Machine-learning estimates, not calculations

At the ML-estimated r2SCAN+rVV10 level, I4/mmm Hf3Te2(001) on P63/mmc V2GaC(0001) shows a work of separation of 2.08 J/m2.
According to ML-estimated r2SCAN+rVV10, Y2C3(100) (I-43d) on FeRh(100) (Pm-3m) has a work of separation of 2.55 J/m2.
At the ML-estimated r2SCAN+rVV10 level, Pm-3n Nb3Au(110) on Cmcm Pd3S(001) shows a work of separation of 4.55 J/m2.
At the ML-estimated r2SCAN+rVV10 level, ZrRh3(100) (Pm-3m) on Ru5Si3(110) (Pbam) shows a work of separation of 4.43 J/m2.
According to ML-estimated r2SCAN+rVV10, NdSe(100) (Fm-3m) on ScN(100) (Fm-3m) (remark: this method failed a lab check: work of separation) has a work of separation of 0.85 J/m2.
According to ML-estimated r2SCAN+rVV10, Mo(110) (Im-3m) on Os(0001) (P63/mmc) has a work of separation of 6.02 J/m2.
At the ML-estimated r2SCAN+rVV10 level, Pb(100) (Fm-3m) on K2PdCl4(201) (P4/mmm) (remark: this method failed a lab check: work of separation) shows a work of separation of 0.27 J/m2.
According to ML-estimated r2SCAN+rVV10, Fm-3m Ag(111) on C2/m In2Ge2O7(010) (remark: this method failed a lab check: work of separation) has a work of separation of 1.21 J/m2.
At the ML-estimated r2SCAN+rVV10 level, BaZnOS(010) (Cmcm) on SrMg2Sb2(0001) (P-3m1) shows a work of separation of 0.55 J/m2.
At the ML-estimated r2SCAN+rVV10 level, Rh(100) (Fm-3m) on Li2PdO2(011) (Immm) (remark: this method failed a lab check: work of separation) shows a work of separation of 1.28 J/m2.
According to ML-estimated r2SCAN+rVV10, TiSi2(010) (Cmcm) on ZnSnP2(100) (I-42d) (remark: this method failed a lab check: work of separation) has a work of separation of 1.65 J/m2.
At the ML-estimated r2SCAN+rVV10 level, Fm-3m ZrN(100) on Fd-3m Ca2Ta2O7(100) (remark: this method failed a lab check: work of separation) shows a work of separation of 1.03 J/m2.